Calculated results with some random noise added

We ran approximate HSE06 on F on the O site in MgO (Fm-3m) (remark: at or just beyond a band edge in HSE06) and found that its depth of the +1/-1 level below the CBM is -0.2 eV. We ran approximate HSE06 on the nearest-neighbour configuration of Y on the Hf sublattice and C substituting for O in monoclinic HfO2 and found that its E_C − ε(+2/0) is 2.19 eV. When a Hf vacancy in HfSiO4 (I41/amd) is calculated with approximate HSE06, the 0/-2 level below the conduction band minimum is 5.71 eV. We ran approximate HSE06 on Al on Ti's site next to Ga on Ti's site in rutile TiO2 (P42/mnm) (remark: sensitive to the host's soft mode; the host may rearrange around Al_Ti–Ga_Ti(+1)) and found that its CBM-referenced depth of ε(+1/0) is 2.84 eV. We ran approximate HSE06 on a vacancy on the selenium site beside aluminum in place of one zinc atom in zinc-blende ZnSe (remark: the host may rearrange around Al_Zn–v_Se(-1)) and found that its E_C − ε(+1/-1) is 0.74 eV. We ran approximate HSE06 on the Al_Sc-Zr_Sc complex in bixbyite Sc2O3 and found that its transition level below conduction band (+1/0) is 0.37 eV. When the 1NN complex of a vacancy left by a missing O atom with interstitial H in hexagonal La2O3 (P-3m1) is calculated with approximate HSE06 (remark: the atom fills the vacancy), the charge transition level (+3/+1) below the conduction band minimum is 3.38 eV.